Estimated by a model fitted to DFT

1. wurtzite AlN, complex of Sb at an Al site and a V_N vacancy: ML-predicted HSE06 (remark: shallow levels aren't counted) ε(+2/+1) referenced to the valence band edge 2.67 eV
2. h-BN in P63/mmc, Ni interstitial and Ta at a site normally held by B side by side: surrogate HSE06 (remark: shallow levels aren't counted) transition level above valence band (0/-1) 4.54 eV
3. 2H-MoS2 in P63/mmc, nearest-neighbor pair of a Re_Mo substitution and magnesium in place of one molybdenum atom: ML-HSE06 (remark: shallow levels aren't counted) thermodynamic -1/-2 level above the valence band 0.9 eV
4. wurtzite GaN, one Li atom in an interstitial position and the Ga monovacancy side by side: ML-HSE06 (remark: shallow levels aren't counted) transition level above valence band (+1/0) 0.67 eV
5. 4H-SiC in P63mc, interstitial N and K substituting for Si on neighbouring sites: ML-predicted HSE06 (remark: shallow levels aren't counted) +2/+1 thermodynamic level (from VBM) 0.27 eV
6. θ-Al2O3, complex of a gallium atom occupying an aluminum site and interstitial copper: ML-predicted HSE06 (remark: shallow levels aren't counted) +1/-1 charge-state transition energy above the VBM 5.72 eV
7. zircon-type HfSiO4, B on Si's site next to Ta on Si's site: ML-predicted HSE06 (remark: shallow levels aren't counted) 0/-1 ionization level above the VBM 5.84 eV
8. β-Si3N4, complex of one Sb atom in place of a host Si atom and the Ca_Si substitutional defect at nearest-neighbour separation: ML-predicted HSE06 (remark: shallow levels aren't counted) transition level above valence band (0/-1) 1.4 eV
9. rutile SnO2, Be_Sn-H_i complex: ML-estimated HSE06 (remark: shallow levels aren't counted) transition level above valence band (+1/0) 0.74 eV
10. monoclinic HfO2, 1NN complex of one Hf atom in an interstitial position with an extra Fe atom between lattice sites: ML-HSE06 (remark: shallow levels aren't counted) transition level for 0/-1 relative to the VBM 5.2 eV
11. bixbyite In2O3 in Ia-3, 1NN complex of the Cu_i defect with Te at a site normally held by O: ML-estimated HSE06 (remark: shallow levels aren't counted) ε(+2/+1) − E_V 1.4 eV
12. silicon, substitutional Au on the Si site with the Cu interstitial as its nearest neighbour: ML-estimated HSE06 (remark: shallow levels aren't counted) transition level above valence band (+1/0) 0.31 eV